* HfAg2YS4 (space group #10): ML-r2SCAN plasma energy 3.01 eV